Estimates, from a fitted model

Columns: ML-estimated Debye temperature [K]; ML-estimated formation enthalpy per atom [eV/atom]; ML-estimated highest phonon frequency [cm⁻¹]; ML-estimated Young's modulus [GPa]
O1 Pt2 Ti4 = 318 -1.4 463 205
Mg1 Mo3 S4 = 363 -0.9 441 120
Si$_{0.99}$Co$_2$Ge$_{0.01}$O$_4$ = 551 -2.1 948 164
Er0.98Sb0.648Bi0.162Te1.21 = 210 -1.2 165 84
LaCu2Ge1.6Sb0.4 = 315 -0.56 245 124
S0.99Te0.01 = 183 -0.01 486 15.8
IrAs2Zr = 296 -0.8 259 179
Bi1 Co2 = 225 0.19 224 107
PbNi2Se3 = 209 -0.39 242 73
Ni1 Ru2 = 488 0.06 259 355
Cu1 Ga2 Ir3 = 288 -0.32 264 214
Ag1 K9 Sb4 Sr1 = 180 -0.58 174 24.1
Al$_{1.22}$Ga$_{0.78}$O$_3$ = 776 -3.0 794 332
I1 Ti1 Zr1 = 219 -0.65 263 65
As1 Pt1 Yb1 (P6$_3$/mmc, hexagonal) = 203 -1.2 198 100
SnAg(CN)4 (P-43m) = 119 0.45 2160 8.5